Formula; Space group; Case; Functional; Remark; Result
Lu4SiSnS10; Pmmn; -; ML-HSEsol; without LO-TO splitting; highest optical phonon frequency at Γ 554 cm^-1
barium ytterbium niobium oxide Ba4Yb2Nb4O17; P2/c; (110) surface, from the bulk band edges; ML-HSE06; -; ionisation energy 6.28 eV